ML-DFT (r2SCAN) predicts that CsCa₄MgScS₇ [Ama2] has an average linear thermal expansion coefficient at 300 K of 15.0 ×10⁻⁶ K⁻¹.
ML-DFT (r2SCAN) gives amorphous Sr67As33 oxide (remark: a learned potential made the glass) a formation energy per atom of -2.74 eV atom⁻¹.
ML-DFT (r2SCAN) predicts that amorphous SiO2/HfO2 with an oxide layer of 75% Sn and 25% Ta (remark: a learned potential made the glass; this method failed a lab check; the HfO2 is largely crystalline) has a threshold-voltage change (ΔVTH) of -0.092 V.
ML-r²SCAN+rVV10 predicts that amorphous C94B6 at 3.262 g/cm³ (remark: a learned potential made the glass) has a formation energy per atom of 0.57 eV atom⁻¹.
an ML model of a learned potential gives amorphous La₀.₆₄Te₀.₂₇Y₀.₀₉O₁.₆₄ a ρ of 5.56 g cm⁻³.
ML-r²SCAN+rVV10 with HSE06 band edges gives a substitutional manganese impurity at the magnesium site (MnMg) in BaMg₂As₂ [P3̄m1] (remark: further charges may be stable) a (0/+) level relative to the valence band maximum of 0.17 eV.
ML-r²SCAN+rVV10 predicts that the Au(111) (Fm3̄m)/Ta₃B₂(110) (P4/mbm) interface (remark: this method failed a lab check) has a work of separation of 4.02 J m-2.
ML-r²SCAN with hybrid band edges gives the amorphous HfₓTi₁₋ₓO₂ (x = 0.8)/4H-SiC insulator-semiconductor interface (remark: a learned potential made the glass; this method failed a lab check) a CBO (insulator relative to the semiconductor) of 0.38 eV.
ML-r²SCAN with HSE06 band edges predicts that a substitutional magnesium impurity at the indium site (MgIn) in In₂O₃ [Ia3̄] (at the defect's most favorable μ limit) (remark: further charges may be stable) has a formation energy with the Fermi level at midgap of 1.63 eV.
ML-r²SCAN+rVV10 gives beta-GaBr₂ a mh of 2.75 m_0.
ML-r²SCAN+rVV10 gives a Mg₇SiN₆(110) slab [Ibam] (from the bulk band edges) an ionization potential of 3.93 eV.
ML-HSE06 + SOC gives the In₀.₃₁₂₅Al₀.₆₂₅Ga₀.₀₆₂₅As/GaAs interface, pseudomorphic on GaAs(001) (remark: this method failed a lab check) a CBO (second layer − the first layer) of -0.24 eV.
ML-r²SCAN+rVV10 predicts that the (041) surface of MgB [Cmcm] has a vacuum work function of 3.61 eV.
an ML model of a learned potential gives amorphous As₀.₃₇Te₀.₂Sb₀.₁₆Ge₀.₁₆S₀.₁₁ a ρ of 5.01 g cm⁻³.
ML-DFT (r2SCAN) gives Sr2RuO2Se2 [C2/m] a mh of 1.38 m_0.
ML-DFT (r2SCAN) gives (B,Ca)Ox-inserted amorphous SiO₂/HfO₂ (inserted cations: 75% B, 25% Ca) (remark: a learned potential made the glass; this method failed a lab check; the HfO2 is largely crystalline) a threshold-voltage change (ΔVTH) of -0.463 V.
ML-DFT (r2SCAN) predicts that amorphous Co₀.₆₈B₀.₁₉Fe₀.₁₃ (remark: a learned potential made the glass) has a ρ of 8.24 g cm⁻³.
ML-DFT (r2SCAN) gives GaTa₆C₃S₆ [C2/m] a rigidity modulus of 42.1 GPa.
ML-r²SCAN with HSE06 band edges predicts that a substitutional oxygen impurity at the tin site (OSn) in Cu₂CdSnSe₂S₂ [C2] (at the defect's most favorable μ limit) (remark: further charges may be stable) has a formation energy with the Fermi level at midgap of 3.13 eV.
ML-DFT (r2SCAN) predicts that Cd₃Cu₆SnGe₂Te₃Se₉ [Ccce] (temperature: 300 K) has a κL (isotopically pure) of 2.24 W/(m K).
ML-r²SCAN with hybrid band edges gives the amorphous Ca₀.₆Si₀.₄O₁.₄/GaN insulator-semiconductor interface (remark: a learned potential made the glass; this method failed a lab check) a CBO (insulator relative to the semiconductor) of 2.45 eV.
ML-DFT (r2SCAN) predicts that LiAgIn₂S₄ [P2/m] has a mh of 0.63 m_0.
ML-r²SCAN+rVV10 predicts that amorphous Zr₀.₅₇Ti₀.₄Ba₀.₀₃O₁.₉₇ (remark: a learned potential made the glass) has a ρ of 4.91 g cm⁻³.
ML-HSE06 + SOC predicts that the In₀.₆₂₅Al₀.₃₇₅As₀.₆₂₅Sb₀.₃₇₅/AlₓGa₁₋ₓAs (x = 0.4375) interface, pseudomorphic on InP(001) (remark: this method failed a lab check) has a CBO (second layer − the first layer) of 0.14 eV.